Estimates, from a fitted model

Each compound, then its ML-estimated thermal conductivity [W/(m K)]
LiAg5Te3: 0.259
SrFPbScSe3: 0.96
Y4TlSbTe6Se2: 0.54
Rb0.95Cs0.05Br: 1.99
KSbTe2: 0.80
F15Hf3Nd: 2.12
LiSnMo: 8.3
Fe0.98Te0.28Se0.72: 3.42
KLiSc2Se4: 2.13
Ge0.4Si2.6N3.71O0.22: 19.3
Sm2Zr2Tl8S11: 0.53
Lu3Fe5S12: 3.06
Cs9ErTe6 (I4/mcm): 0.498
Ca4P2Se: 2.04
YBiRh: 7.5
Dy3ErSn4Pd7: 11.6
monoclinic InAsS (P21/c): 2.43
LiLu0.98Ho0.02F4: 4.45
CdGa2GeS6: 1.49
Y2CuNiS5: 1.70
CaMn(CO3)2: 3.76
Tl4Li3Cr3Te12: 1.26
CeSn3Pt: 12.7
NiBiSO: 4.02